Machine-learning estimates, not calculations

crystal & theory & remark & work of separation [J m-2] \\
\hline
V$_{2}$C(111)/TiAlN$_{2}$(001) [rock salt (100)] interface & ML-r²SCAN+rVV10 & - & 4 \\
Fm-3m PtIn2(111) on Cmcm YGe3(001) & ML-r²SCAN+rVV10 & - & 1.4 \\
I-42d SiO2(110) on I41/a CaMoO4(112) & ML-r²SCAN+rVV10 & - & 1.7 \\
La$_{2}$SiO$_{5}$(100)/BaGeF$_{6}$(10$\bar{1}$0) interface & ML-r²SCAN+rVV10 & - & 0.5 \\
YPd$_{3}$(111)/CuSe$_{2}$(010) interface & ML-r²SCAN+rVV10 & - & 2 \\
LaYO$_{3}$(110)/InF$_{3}$(01$\bar{1}$2) interface & ML-r²SCAN+rVV10 & - & 1.8 \\
Y$_{3}$Ge$_{5}$(001)/BaO(100) interface & ML-r²SCAN+rVV10 & this method failed a lab check: work of separation & 0.8 \\
TiN(001) on LaGaO3(010) (orthorhombic perovskite structure) & ML-r²SCAN+rVV10 & this method failed a lab check: a work of adhesion's change between two substrates & 3 \\